Machine-learning estimates, not calculations

Crystal; Functional; Remark; Work of separation (WoS) [J/m^2]
TmTl(100) (Pm3̄m) with a PdCu₃(110) (Pm3̄m) overlayer; ML-estimated r2SCAN+rVV10; -; 3.47
I41/amd YSi2(001) on P6/mmm VB2(10-11); ML-estimated r2SCAN+rVV10; -; 2.49
P63/mcm Ti5Si3(10-10) on Pm-3m LaPb3(100); ML-estimated r2SCAN+rVV10; -; 2.36
CaHBr(001) (P4/nmm) with a HoTl(111) (Pm3̄m) overlayer; ML-estimated r2SCAN+rVV10; this method failed a lab check: work of separation; 0.37